Estimated by a model fitted to DFT

Crystal; Method; Remark; Ideal work of separation [J/m2]
interface between K(110) and C-terminated Ti3AlC(001) (antiperovskite structure); estimated r2SCAN+rVV10; this method has passed no lab check, and failed one on pairs that react; 0.72